Task: estimate the ML-r²SCAN+rVV10 shifted to the HSE06 gap result for BiSnTe3 [P-31m].
Answer: Δn (long-wavelength limit) 0.34